ML estimates (not first-principles results):

We ran ML-r2SCAN meta-GGA on a dilute Mg solute in Hf in P6/mmm and found that its solution energy referenced to the solute's elemental chemical potential is 0.4 eV. When monoclinic Cu9Nb3Sc3C2NO6 in C2 is calculated with ML-r2SCAN meta-GGA, the predicted bandgap energy is 0.0 eV. We ran an ML model of the study of adsorption in HSE06+D4 (starting from r2SCAN+rVV10's structures) on the (112) surface of NiRh5Zn6 in Immm and found that its H adsorption energy (HSE06+D4) is -0.8 eV. We ran ML-r2SCAN, quasi-harmonic to first order on hexagonal AlAg5 in P-62m and found that its direction-averaged linear expansion coefficient αL(300 K) computed with the r2SCAN functional is 21 10⁻⁶/K. We ran ML-r2SCAN+U on triclinic C16H15NO3S in P-1 and found that its CBM effective mass is 8 m0. We ran ML-r2SCAN+rVV10 on triclinic Ag6GaAt3S9I4 in P-1 and found that its CBM effective mass is 1.0 m0. When Cu2ZrIn in P63/mmc is calculated with ML-r2SCAN meta-GGA, the plasma frequency ωp is 3.6 eV. When a neutral missing Cu atom (v_Cu) in tetragonal Rh5Cu5Sc8Sr2 in I4cm (copper-rich environment) is calculated with ML-r2SCAN meta-GGA, the energy of formation is 0.6 eV. When a dilute Nb solute in hexagonal Ti in P63/mmc is calculated with ML-r2SCAN meta-GGA, the solution energy referenced to the solute's elemental chemical potential is 0.4 eV. When Fm-3m NdTe(100) on Fm-3m K2Te(111) is calculated with ML-r2SCAN+rVV10 with HSE06 band edges (remark: this method failed a lab check; 4f levels left out), the n-type Schottky barrier is 0.4 eV. We ran ML-HSE06 hybrid DFT on orthorhombic Al4SrO7 in Pnma and found that its predicted bandgap energy is 5.8 eV. When Rh and B on each other's sites in NiB8Ir8Rh7 in P4/mmm (charge: 0) is calculated with ML-r2SCAN meta-GGA, the site-exchange energy for two neighboring atoms is 2.0 eV.